Estimated by a model fitted to DFT

crystal, symmetry, case, theory, result
TiO2, -, "Fe_Ti bound to a nearest-neighbour Ti vacancy, q = -5, anatase", ML-r2SCAN, migration energy 2.01 eV
Y2O3, -, "Lu interstitial with charge +3, bixbyite", ML-predicted HSE06, hopping barrier for long-range diffusion 1.92 eV
Al2O3, R-3c, "Ru(i) in the +4 charge state, corundum", ML-predicted r2SCAN, migration energy 4.58 eV
BAs, F-43m, "interstitial Si atoms carrying total charge -2, zinc-blende", estimated r2SCAN, migration enthalpy 1.53 eV